ML-DFT (r2SCAN) predicts that SrZrSiO₅ (P1̄) (remark: without LO-TO splitting) has a highest Γ-point phonon frequency of 977 cm^-1.

ML-r²SCAN+U gives Ba₂Mo₂AsP₃O₁₆ (I4̄2m) a hole effective mass mp* of 8.9 m_0.

ML-DFT (r2SCAN) gives Th₂Fe₉Si (P3m1) an enthalpy of formation of -0.05 eV/atom.

ML-r²SCAN with HSE06's shift gives amorphous Y₁₈.₆Si₁₂Ti₅.₈O₆₃.₆ (remark: a learned potential made the glass; this method failed a lab check) an estimated optical band gap Eg from the Tauc plot of 4.58 eV.

ML-DFT (r2SCAN) predicts that Cs₂CdF₄ (Pbam) has a me* of 0.51 m_0.

ML-hybrid DFT (HSE06) gives MgGa2O4 (Fd-3m) an estimated energy gap of 5.20 eV.

ML-HSE06 + SOC gives In0.0625Al0.4375Ga0.5N/Al0.3125Ga0.6875N on GaN(0001) (remark: this method failed a lab check) a conduction band discontinuity ΔEc (positive if higher in Al₀.₃₁₂₅Ga₀.₆₈₇₅N) of 0.05 eV.

ML-DD-RSH-CAM predicts that magnesium incorporated on the scandium sublattice (MgSc) in ScBO₃ (R3̄c) (remark: further charges may be stable) has a (-/0) thermodynamic transition level above the valence band edge of 1.96 eV.

ML-hybrid DFT (HSE06) predicts that the (010) SmNbO₄ surface (C2/c) (from the bulk band edges) (remark: 4f levels left out) has a VBM depth below vacuum of 8.24 eV.

ML-r²SCAN with HSE06 band edges predicts that GaN(101̄0) contacted by Au (remark: this method failed a lab check) has an electron barrier height of 1.38 eV.

ML-r²SCAN+U, with HSE06's ε∞ gives FeAsO₄ (P1̄) a static εr of 8.7.

ML-r²SCAN+rVV10 with HSE06 band edges predicts that Fd-3m ZrW2(111) on P42/mnm MgF2(110), fit 3 (remark: this method failed a lab check) has an electron barrier height of 2.26 eV.

ML-DFT (r2SCAN) gives Sr6Zn3B2MoRu3O21 (Cmc21) an enthalpy of formation of -2.32 eV/atom.

ML-DFT (r2SCAN) predicts that N and O on each other's sites in Re8ON2 (C2/m) (charge: 0) has a formation energy of a close antisite pair of -0.09 eV.

ML-RPBE predicts that the (21̄1̄6) Ba₆RhPdAu surface (P3̄1c) has a Cl adsorption energy (RPBE) of -2.65 eV.

ML-HSE06 + SOC predicts that the junction between Ga₀.₃₇₅Al₀.₆₂₅Sb and Ga₀.₈₁₂₅Al₀.₁₈₇₅Sb, pseudomorphic on Al₀.₁₈₇₅Ga₀.₈₁₂₅Sb(110) (remark: this method failed a lab check) has a conduction band discontinuity ΔEc (positive if higher in Al₀.₁₈₇₅Ga₀.₈₁₂₅Sb) of -0.29 eV.